Estimates, from a fitted model

For each compound: ML-estimated Debye temperature [K]; ML-estimated bulk modulus [GPa]
Ho2Te3: 193, 43.8
Nd0.01Dy0.99Cr4Ni: 344, 130
Bi2V3: 190, 63
Ca0.73Ho0.27 (R-3m): 199, 22.3
NiLaGe2: 345, 99
SrPPt: 259, 100
Zr2HoSn: 253, 83
Sn4Cd: 157, 46.9